# A fitted model's guesses for possibly hypothetical materials (not calculations)

ML-r2SCAN+rVV10 with HSE06 band edges run on chalcopyrite AgInTe₂(110) on orthorhombic AgCuS(110), lattice match 2 finished: valence band offset Ev(AgInTe₂) − Ev(AgCuS) = -0.16 eV
ML-r2SCAN+rVV10 with HSE06 band edges run on cubic Rb₂Se(110) on monoclinic Cu₂GeSe₃(010) finished: valence band offset Ev(Rb₂Se) − Ev(Cu₂GeSe₃) = -0.97 eV